Calculated results with some random noise added

According to approximate hybrid DFT (HSE06), F on O's site next to Zr on Hf's site in monoclinic HfO2 (P21/c) has a transition level above valence band (0/-1) of 5.21 eV.